Estimates, from a fitted model

ML-estimated dielectric constant
GeSb2S6 is 38
Ba0.5Ca0.5ZrO3 is 46
Cl2K4O is 7.7
V2Mg0.9Zn0.1O6 [C2/m, no. 12] is 12
MnO6RuSc2 is 20
SrHf(GeO3)3 is 10
Ba0.86Sr0.14TiO3 is 400
CaK4I6 is 5.8